Nb(110) on LaPO4(010) (monazite structure); ML-r2SCAN+rVV10 with HSE06 band edges; electron barrier: 2.78 eV
Pd(001)/Al2SiO5(101) interface; ML-r2SCAN+rVV10 with HSE06 band edges; electron barrier: 3.40 eV
Pt(001) on CuAlO2(01−12) (delafossite structure); ML-r2SCAN+rVV10 with HSE06 band edges; electron barrier: 2.23 eV
Au(111)/ThO2(111) interface; ML-r2SCAN+rVV10 with HSE06 band edges; electron barrier: 3.35 eV